Calculated results with some random noise added

With approximate HSE06, we obtain for Fe in interstitial configuration carrying total charge +3 in TiO2 (anatase, unpaired electrons: 5) a migration enthalpy (in all three dimensions) of 0.79 eV.